Machine-learned estimates follow: all values approximate what the named method would give, and none is a calculation or measurement. Some random noise has been added.

Question: For the AuCu3/Si(001) heterointerface hosting the Al_i defect (remark: an idealized interface), what is the energy of segregation (dopant at the optimal interface site minus dopant in the semiconductor) in ML-estimated r2SCAN? Answer: -2.4 eV.
As for Se at a site normally held by Si at the interface between NbGe2 and Si(110) (remark: an idealized interface), the best-site segregation energy (interface minus semiconductor interior) with ML-estimated r2SCAN comes out at about -2.9 eV.
The short answer is that the ML-estimated r2SCAN segregation energy (dopant energy at the best interface site minus that inside the semiconductor) for one Ga atom in place of a host Si atom at the plane of contact between Sc and SiGe(110) (remark: an idealized interface) is -0.60 eV.
The segregation energy per dopant atom that ML-estimated r2SCAN assigns to a single C atom replacing Si at the amorphous Si0.6Ca0.4O1.16N0.29/SiGe(001) interface (remark: an idealized interface; a learned potential made the glass) is about -0.85 eV.
Modelling Be occupying one Si site placed at the LaC2-on-Si(001) interface (remark: an idealized interface) with ML-estimated r2SCAN, one finds that the dopant segregation energy is -2.1 eV.
The table lists the ML-estimated r2SCAN interfacial segregation energy for substitutional As at the boundary between Si(001) and a film of amorphous SiO2 (remark: an idealized interface; a learned potential made the glass) as -0.4 eV.
This section concerns a single S interstitial at the interface of Si(110) with an overlayer of ScIr (remark: an idealized interface), whose dopant segregation energy in ML-estimated r2SCAN is about -3.43 eV.
ML-estimated r2SCAN | C occupying one Si site at the interface that Si(110) forms with Ir (remark: an idealized interface) | segregation energy (dopant energy at the best interface site minus that inside the semiconductor) | -2.11 eV
In the case of Be on a host lattice site at an interface site in the Mo3Si/Ge(111) stack (remark: an idealized interface), the dopant segregation energy from ML-estimated r2SCAN is about -0.8 eV.
We consider an interstitial O atom sitting between the Pt3Sn film and the Si(001) surface (remark: an idealized interface), for which the ML-estimated r2SCAN segregation energy (dopant energy at the best interface site minus that inside the semiconductor) is about -1.0 eV.
Here the best-site segregation energy for one Cr atom in an interstitial position at the plane of contact between La and Ge(111) (remark: an idealized interface) is given by ML-estimated r2SCAN as about -4.1 eV.
Turning to Sn occupying one Ge site at the HfGe/Ge(110) interface (remark: an idealized interface), the ML-estimated r2SCAN segregation energy (minimum dopant energy over interface sites minus its energy within the semiconductor) amounts to -0.35 eV.
For a system consisting of an interface between Gd3Si5 and Ge(111) containing the Se-on-Ge substitution (remark: an idealized interface), the ML-estimated r2SCAN interfacial segregation energy is -2.48 eV.
With the ML-estimated r2SCAN functional, the minimum segregation energy (interface minus semiconductor interior, at the most favourable site) for the Cr interstitial located at the Ge(001)/W (bcc) boundary (remark: an idealized interface) works out to -2.7 eV.
